Task: estimate the ML-r2SCAN+U result for CoO₆RuTi (space group P-31c, #163).
Answer: formation energy -1.80 eV/atom

Task: estimate the ML-DFT (r2SCAN) result for the (11-20) surface of Sr4SnO6 (space group R-3c).
Answer: ionization potential 4.13 eV

Q: What does ML-r2SCAN+rVV10 give for BaCsF₂₂H₆NSi₂ (102) (space group P1, #1)?
A: The surface energy is 0.17 J/m2.

Q: What does ML-r2SCAN+rVV10 give for amorphous 47.1La₂O₃·30.9TiO₂·22.1GeO₂ (remark: a learned potential made the glass)?
A: The Young's modulus is 85 GPa.

Q: What does ML-DFT (r2SCAN) give for CrOsTa (space group Cmcm, #63)?
A: The plasma frequency is 3.48 eV.

Task: estimate the ML-DFT (r2SCAN) result for BBaLaO₄ (12-1) (space group P2₁/m, #11) (from the bulk band edges).
Answer: ionization potential 5.05 eV

Q: What does ML-HSE06, on the structure from r2SCAN+U give for CoMnO₆Tl₂ (space group R3, #146)?
A: The electronic permittivity is 7.99.

Task: estimate the ML-DFT (r2SCAN) result for amorphous Ni54Hf32Al14 (remark: a learned potential made the glass).
Answer: density 10.68 g/cm³

Task: estimate the ML-r2SCAN+rVV10 result for Hg₄Si₃Te₁₂Zn₂ (space group P6₃mc, #186).
Answer: predicted band gap 0.72 eV

Q: What does ML-DFT (r2SCAN) give for Al₆MgO₁₀ (space group Cm, #8)?
A: The electronic permittivity is 2.93.

Task: estimate the ML-hybrid DFT (HSE06) result for As₃Li₂Pd₄Sn (space group P-4m2, #115).
Answer: predicted band gap 0.00 eV

Task: estimate the ML-DFT (r2SCAN) result for amorphous HfSiO₄ with a Nb₃Be overlayer (remark: a learned potential made the glass).
Answer: unrelaxed work of separation 2.14 J/m²